Estimated by a model fitted to DFT

Crystal; Functional; Remark; Result
cubic TiN(100)/monoclinic TiO(20-1); ML-estimated r2SCAN+rVV10; -; work of separation per unit area 3.38 J m-2
body-centered cubic Li(111)/Nowotny–Juza LiZnN(110); ML-estimated r2SCAN+rVV10; this method failed a lab check: work of separation; work of separation per unit area 1.34 J m-2
α-Al(100)/hexagonal AlB2(10-11); ML-estimated r2SCAN+rVV10; -; work of separation per unit area 2.06 J m-2
Al(111) on a baddeleyite-structured HfO2(111) substrate; ML-estimated r2SCAN+rVV10; this method failed a lab check: a work of adhesion's change between two substrates; interface separation energy 1.15 J m-2
face-centered cubic Au(111)/hexagonal WB2(10-12); ML-estimated r2SCAN+rVV10; -; work of separation per unit area 2.78 J m-2
trigonal Te(10-10)/rhombohedral Ba2NF(10-14); ML-estimated r2SCAN+rVV10; -; work of separation per unit area 0.92 J m-2
face-centered cubic Au(100)/cubic Laves phase LuIr2(111); ML-estimated r2SCAN+rVV10; -; work of separation per unit area 3.35 J m-2
CsCl-type HoMg(100)/cubic La(100); ML-estimated r2SCAN+rVV10; -; work of separation per unit area 1.93 J m-2
trigonal SrSb2O6(10-12)/tetragonal SrWO4(001); ML-estimated r2SCAN+rVV10; -; work of separation per unit area 1.05 J m-2
P4/mmm PdHg(111) on Im-3m Na(110); ML-estimated r2SCAN+rVV10; -; work of separation per unit area 1.54 J m-2
hexagonal MnSb(10-11)/TaN(10-11) [P-62m]; ML-estimated r2SCAN+rVV10; -; work of separation per unit area 2.14 J m-2
body-centered cubic Li(111)/orthorhombic NiSi(001); ML-estimated r2SCAN+rVV10; -; work of separation per unit area 2.44 J m-2
trigonal PtSe2(0001)/cubic Pd3Sn(111); ML-estimated r2SCAN+rVV10; -; work of separation per unit area 1.13 J m-2
Pm-3n Nb3Pt(111) on C2221 Y3TaO7(110); ML-estimated r2SCAN+rVV10; this method failed a lab check: work of separation; work of separation per unit area 2.38 J m-2
cubic Nb3Ge(110)/monoclinic SrBi2O4(100); ML-estimated r2SCAN+rVV10; this method failed a lab check: work of separation; work of separation per unit area 1.59 J m-2
trigonal Sc2C(0001)/hexagonal VB2(10-12); ML-estimated r2SCAN+rVV10; -; work of separation per unit area 3.38 J m-2
cubic ScS(100)/orthorhombic Ag3Sn(100); ML-estimated r2SCAN+rVV10; -; work of separation per unit area 1.01 J m-2
monoclinic TaS3(10-1)/hexagonal CuS(0001); ML-estimated r2SCAN+rVV10; -; work of separation per unit area 0.63 J m-2
tetragonal TiAl(101)/hexagonal Hf(10-10); ML-estimated r2SCAN+rVV10; -; work of separation per unit area 3.7 J m-2
Cmcm YGe(010) on Fm-3m CoSi2(111); ML-estimated r2SCAN+rVV10; -; work of separation per unit area 2.37 J m-2
ε-GaSe(0001)/orthorhombic MgTi2O5(001); ML-estimated r2SCAN+rVV10; -; work of separation per unit area 0.27 J m-2
R-3 MgPdF6(11-20) on P4mm PbTiO3(100); ML-estimated r2SCAN+rVV10; -; work of separation per unit area 1.02 J m-2
orthorhombic SrSn(001)/hexagonal Mg(10-10); ML-estimated r2SCAN+rVV10; -; work of separation per unit area 1.09 J m-2
cubic MgPd(110)/orthorhombic Cu3Sn(001); ML-estimated r2SCAN+rVV10; -; work of separation per unit area 2.19 J m-2
tetragonal Ni3P(100)/cubic NbN(100); ML-estimated r2SCAN+rVV10; -; work of separation per unit area 3.05 J m-2
cubic Ir3Ge7(100)/half-Heusler YNiSb(100); ML-estimated r2SCAN+rVV10; this method failed a lab check: work of separation; work of separation per unit area 2.18 J m-2
P63/mcm Zr5Al3C(10-10) on Pm-3m ScPt3(100); ML-estimated r2SCAN+rVV10; -; work of separation per unit area 5.11 J m-2
α-W(110)/α-NdB3O6(10-1); ML-estimated r2SCAN+rVV10; this method failed a lab check: work of separation; work of separation per unit area 1.39 J m-2
Fm-3m Al(111) on Pmn21 Cu2CdSiS4(010); ML-estimated r2SCAN+rVV10; this method failed a lab check: work of separation; work of separation per unit area 0.77 J m-2
Ag(111) on a PdSi(111) substrate; ML-estimated r2SCAN+rVV10; this method has passed no lab check, and failed one on pairs that react; interface separation energy 2.06 J m-2
tetragonal CdSnAs2(101)/cubic NbRuSb(110); ML-estimated r2SCAN+rVV10; -; work of separation per unit area 1.81 J m-2
Ag(001) on Ta3N5(110) (pseudobrookite structure); ML-estimated r2SCAN+rVV10; this method failed its lab check; interface separation energy 1.1 J m-2